Approximate values from a learned model for known or invented materials (not calculations):

Task: estimate the ML-r2SCAN+rVV10 result for Cm ScAl3N4(010) [wurtzite (11-20)] on P63/mmc MoTe2(0001) (remark: this method failed a lab check).
Answer: work of separation 0.44 J/m²

Task: estimate the ML-r2SCAN+rVV10 result for a film of C49 HfGe2 (010) on trigonal BaSb2O6 (11-20) (remark: this method failed a lab check).
Answer: work of separation 2.76 J/m²

Task: estimate the ML-r2SCAN+rVV10 result for a film of orthorhombic RuB2 (100) on cubic CoSi (110) (remark: this method failed a lab check).
Answer: work of separation 3.41 J/m²

Task: estimate the ML-r2SCAN+rVV10 result for a film of α-Ta (110) on B1 NaI (110) (remark: this method failed a lab check).
Answer: work of separation 0.74 J/m²

Task: estimate the ML-r2SCAN+rVV10 result for a film of cubic CoAl (110) on tetragonal TiAlN2 (001) [rock salt (100)] (remark: this method failed a lab check).
Answer: work of separation 2.79 J/m²

Task: estimate the ML-r2SCAN+rVV10 result for a film of hexagonal CdS (10-10) on orthorhombic ZrPtGe (001) (remark: this method failed a lab check).
Answer: work of separation 1.56 J/m²

Task: estimate the ML-r2SCAN+rVV10 result for a film of tetragonal PrOI (001) on tetragonal CuAlS2 (101) (remark: this method failed a lab check).
Answer: work of separation 0.16 J/m²

Task: estimate the ML-r2SCAN+rVV10 result for a film of α-Ti2Se (100) on monoclinic Ba2ZnO3 (001) (remark: this method failed a lab check).
Answer: work of separation 1.63 J/m²